ML estimates for real and hypothetical materials (not calculations):

Compound, Space group, Theory, Result
NiPdGe2, Pmn21, ML-DFT-r2SCAN, Young's modulus 156 GPa
Mg3V2O8, R-3m, ML-r2SCAN+U, lead of parallel spins over the best other order -1 meV per magnetic atom